Surrogate-model predictions

Within estimated r2SCAN+rVV10, Pnma LaLuO₃(001)/F4̄3m GaSb(110) is found to have an interface separation energy of 1.3 J m⁻².
R3̄m NaScO₂(101̄4)/Fm3̄m KH(100) was studied in estimated r2SCAN+rVV10, where its interface separation energy equals 0.4 J m⁻².
Cmcm SrSn(001)/Pm3̄n V₃Si(110) was studied in estimated r2SCAN+rVV10, where its interface separation energy equals 2.1 J m⁻².
P-6m2 GaSe(0001) on Pmn21 Ag3AsS4(010) was studied in estimated r2SCAN+rVV10, where its interface separation energy equals 0.3 J m⁻².